The numbers that follow are not calculations or measurements: all are machine-learned estimates of what the specified method would give. Some random noise has been added.

For F on Si's site next to vanadium on Si's site in diamond cubic Si (Fd-3m), the surrogate DFT-HSE06 association energy (neutral defects, > 0 is attractive) is about 2.7 eV.
Our surrogate DFT-HSE06 estimate of the association energy (positive if bound) for neutral defects for O on Si's site next to interstitial Co in zinc-blende SiGe (F-43m, an ordered alloy) is 1.7 eV.
[surrogate DFT-HSE06] The pairing energy (isolated neutral defects minus neutral pair, positive if bound) for one Fe atom adsorbed on the sheet and an added Ag atom on top of the layer side by side in ML WSe₂ is about 1.7 eV.
Density functional theory with surrogate DFT-r2SCAN puts the interfacial work of separation for the Rh(111)/Ti-terminated Ti₃SiC₂(0001) (312 MAX type) junction incorporating an amount of F equivalent to 0.89 ML (remark: not checked against measurements) at 0.23 J/m².
Applied to the Ti(0001)/AlF₃(101̄0) (rhombohedral trifluoride type) boundary decorated with Cr at 0.38 monolayer coverage (remark: this method failed a lab check: a work of adhesion's change between two substrates), surrogate r²SCAN+rVV10 gives the relaxed interfacial work of separation as 1.1 J/m².
Estimated pair binding energy for neutral defects (positive if bound) for a vacancy of O next to La on Si's site in ZrSiO4 (I41/amd) (surrogate DFT-HSE06): 6.6 eV.
The surrogate DFT-r2SCAN number for the dopant segregation energy (positive if the dopant prefers the semiconductor interior to every interface site) of O at an interstitial site placed at the BaSi (relaxed from COD 2311051)-on-Si(001) interface (remark: an idealized interface) is about -2.15 eV.
Surrogate DFT-r2SCAN interfacial dopant segregation energy for one Ti atom in an interstitial position at the Ge(110) face beneath a layer of Ni₃Ge (remark: an idealized interface): -2.78 eV.
Method: surrogate DFT-HSE06; property: binding energy (energy released on pairing) for neutral defects; structure: Nb on Mg's site next to interstitial Cr in MgO (Fm-3m); value: 4.47 eV.
Next is Zn substituting for Ti paired with Ag substituting for Sr in tetragonal SrTiO3 (I4/mcm), where surrogate DFT-HSE06 puts the Eb (positive = bound) for neutral defects at about -0.36 eV.
Applied to a pair made of a tellurium-on-selenium substitution and interstitial hafnium in 2H-tungsten diselenide, surrogate DFT-HSE06 gives the complex binding energy (neutral defects, energy cost of separating the pair) as 0.25 eV.
In the surrogate DFT-HSE06 description of the Y-H pair (Y(Si)–H(i)) in 4H-SiC, the pair binding energy (neutral defects, energy released on pairing) is 3.4 eV.
The surrogate DFT-r2SCAN prediction for the segregation energy (negative when the best interface site is more stable than a site inside the semiconductor) of an extra Au atom between lattice sites in the interfacial region of Yb₃Si₅/SiGe(001) (remark: an idealized interface) is about -3.7 eV.
Next is Br(O)–Cr(i) in wurtzite BeO, where surrogate DFT-HSE06 puts the binding energy (positive if they attract) (between neutral defects) at -0.9 eV.
